| Crystal | Space group | System | Theory | Surface energy γ [J m-2] |
|---|---|---|---|---|
| Er3S4 | Cmmm | (010) surface | ML-r²SCAN | 0.64 |
| SrAg9Ru2 | I41/amd | (100) surface | ML-r²SCAN | 1.03 |